ML-r²SCAN+U shifted to the HSE06 gap predicts that Cu6 F5 O7 (P1, triclinic) has a birefringence (λ = 589 nm) of 1.26. ML-r²SCAN gives a (31-1)-oriented surface of Al2 Ca8 Ga1 (C2/m, monoclinic) a direction-averaged surface stress (tensile positive) of 0.58 N/m. ML-r²SCAN+rVV10 predicts that Bi3 Dy1 S12 Sc1 Y3 (Pc, monoclinic) (at 300 K) has a κ-weighted median phonon speed of 1.78 km s⁻¹. ML-r²SCAN gives La3Mo2Al3 (Immm) an ε_2^inter(2 eV) of 26.4. ML-r²SCAN gives Au1 O3 V1 (Pbcm, orthorhombic) an estimated minimum direct energy gap of 1.15 eV. ML-r²SCAN+rVV10 predicts that Hf-Bi-Zn-Se glass (37 at.% Bi, 18 at.% Zn and 5 at.% Se, balance Hf) (remark: a learned potential made the glass) has an average atomic coordination of 8.8. ML-r²SCAN gives Ba1 O10 Si3 Yb2 (P21/m, monoclinic) (at 300 K) an anharmonic phonon linewidth as a percentage of phonon frequency (weighted by heat capacity) of 1.67. ML-r²SCAN predicts that In1 Ir4 O20 Sc7 (P-3m1, trigonal) has a lowest bulk plasmon energy of 2.7 eV. ML-r²SCAN predicts that Cu3 Sc8 Se6 Ti4 (P4mm, tetragonal) has an energetic preference for ferromagnetism over the lowest-lying alternative ordering of -5 meV per magnetic atom. ML-r²SCAN+rVV10 shifted to the HSE06 gap gives Ge3 S8 Se4 Te3 (Cmm2, orthorhombic) an optical constant n at 589 nm of 3.14. ML-HSE06 predicts that a (01-18)-oriented surface of As2 Si4 Te7 (R-3m, rhombohedral) (from the bulk band edges) has a conduction band minimum below the vacuum level of 3.98 eV. ML-r²SCAN+rVV10 shifted to the HSE06 gap gives C5H6ClN3O2 (P-1, triclinic) an Abbe number of 22.2.